ML estimates for known or invented materials (not simulated directly).

## Zn3Rh2Sr2 (space group C2/m)
ML-DFT-r2SCAN results
interband ε2 (1.25 eV): 22.0

## amorphous La39.2Ga0.8O60
ML-r²SCAN with HSE06's shift results
remark: a learned potential made the glass; this method failed a lab check
refractive index at 633 nm: 2.081

## ScPSe2S2 (space group P-1)
ML-r²SCAN and r²SCAN+rVV10 results
ionic permittivity: 3.21

## Sr4Bi2O (space group I4/mmm), (110) surface
ML-r²SCAN+rVV10 results
estimated gap at face: 0.91 eV

## V4PtSn (space group Cmmm)
ML-DFT-r2SCAN results
density: 9.6 g/cm³

## Al10Au5Gd2Ge2 (space group I4/mmm), (105) slab
ML-DFT-r2SCAN results
tensile surface stress averaged over directions: 1.08 N/m

## ordered Mg0.5Hg0.5Te (space group R3m), at 300 K
ML-r²SCAN+rVV10 results
heat capacity weighted anharmonic linewidth percent of frequency: 4.89

## VTi2AgO6 (space group Cm)
ML-r²SCAN+rVV10 results
estimated least direct gap: 0.80 eV